{"formula": "amorphous Ir46H21B10Si23 at 1.950 g/cm³", "xc": "ML-r2SCAN+rVV10", "remark": "a learned potential made the glass", "Young's modulus [GPa]": 127}
{"formula": "amorphous CoZn (atomic ratio Co:Zn = 79:21)", "xc": "ML-r2SCAN", "remark": "a learned potential made the glass; the modulus is about 15% above a fully relaxed glass's", "Young's modulus [GPa]": 136}
{"formula": "amorphous Si33H50N17 at 1.806 g/cm³", "xc": "ML-r2SCAN+rVV10", "remark": "a learned potential made the glass", "Young's modulus [GPa]": 44.5}
{"formula": "amorphous GeSbSe (atomic ratio Ge:Sb:Se = 9:40:51)", "xc": "ML-r2SCAN+rVV10", "remark": "a learned potential made the glass", "Young's modulus [GPa]": 21.1}